Neural-network predictions for real and hypothetical materials (not first-principles results)

When the ZrRu/diamond (110) interface is calculated with ML-r2SCAN with HSE06 band edges (remark: this method failed a lab check), the electron Schottky barrier is 4.35 eV.

We ran ML-r2SCAN with HSE06 band edges on ScGa2 on Si(111), with segregated Hf (remark: this method failed a lab check) and found that its electron Schottky barrier is 0.23 eV.

When the LaSi/4H-SiC (000-1) interface is calculated with ML-r2SCAN with HSE06 band edges (remark: this method failed a lab check), the electron Schottky barrier is 2.07 eV.

We ran ML-r2SCAN with HSE06 band edges on Ca3Au on Si(001) (remark: this method failed a lab check) and found that its electron Schottky barrier is 0.15 eV.

When the Pd2B/3C-SiC (110) interface is calculated with ML-r2SCAN with HSE06 band edges (remark: this method failed a lab check), the electron Schottky barrier is 0.52 eV.

We ran ML-r2SCAN with HSE06 band edges on the YRh5/6H-SiC (0001) interface (remark: this method failed a lab check) and found that its electron Schottky barrier is 1.12 eV.

We ran ML-r2SCAN with HSE06 band edges on the Hf5Ga3/ZnO (10-10) interface (remark: this method failed a lab check) and found that its electron Schottky barrier is -0.31 eV.

When Mg2Er on β-Ga2O3(-201) is calculated with ML-r2SCAN with HSE06 band edges (remark: this method failed a lab check; 4f levels left out), the electron Schottky barrier is -0.32 eV.

When the VH2/Ga2AsSb (001) interface is calculated with ML-r2SCAN with HSE06 band edges (remark: this method failed a lab check), the electron Schottky barrier is 0.03 eV.

When the VPd2/Si (111) interface is calculated with ML-r2SCAN with HSE06 band edges (remark: this method failed a lab check), the electron Schottky barrier is 0.62 eV.

We ran ML-r2SCAN with HSE06 band edges on the TiRh3/4H-SiC (000-1) interface (remark: this method failed a lab check) and found that its electron Schottky barrier is 1.34 eV.

When the WIr3/AlN (10-10) interface is calculated with ML-r2SCAN with HSE06 band edges (remark: this method failed a lab check), the electron Schottky barrier is 3.04 eV.

When the Ti3Rh5/F-terminated diamond (001) interface is calculated with ML-r2SCAN with HSE06 band edges (remark: this method failed a lab check), the electron Schottky barrier is 0.85 eV.

When the Hf2Au/AlAs (110) interface is calculated with ML-r2SCAN with HSE06 band edges (remark: this method failed a lab check), the electron Schottky barrier is 0.62 eV.

When the TiB2/GaN (10-10) interface is calculated with ML-r2SCAN with HSE06 band edges (remark: this method failed a lab check), the electron Schottky barrier is 0.79 eV.

When Mo2S3 on GaAs(110) is calculated with ML-r2SCAN with HSE06 band edges (remark: this method failed a lab check), the electron Schottky barrier is 0.72 eV.

When the La3Sn7/GaN (000-1) interface is calculated with ML-r2SCAN with HSE06 band edges (remark: this method failed a lab check), the electron Schottky barrier is 1.24 eV.

We ran ML-r2SCAN with HSE06 band edges on the PdAs2/diamond (110) interface (remark: this method failed a lab check) and found that its electron Schottky barrier is 4.02 eV.

We ran ML-r2SCAN with HSE06 band edges on the ZrIr3/N-terminated diamond (001) interface (remark: this method failed a lab check) and found that its electron Schottky barrier is 3.33 eV.

When the Tl/GaP (110) interface is calculated with ML-r2SCAN with HSE06 band edges (remark: this method failed a lab check), the electron Schottky barrier is 1.40 eV.

We ran ML-r2SCAN with HSE06 band edges on the CoSi/β-Ga2O3 (001) interface (remark: this method failed a lab check) and found that its electron Schottky barrier is 0.49 eV.

When TaNi3 on Si(111), with segregated Bi is calculated with ML-r2SCAN with HSE06 band edges (remark: this method failed a lab check), the electron Schottky barrier is 0.44 eV.

When the ErAs/Si (110) interface is calculated with ML-r2SCAN with HSE06 band edges (remark: this method failed a lab check; 4f levels left out), the electron Schottky barrier is 0.55 eV.

We ran ML-r2SCAN with HSE06 band edges on the NbCr2/InAs (001) interface (remark: this method failed a lab check) and found that its electron Schottky barrier is -0.35 eV.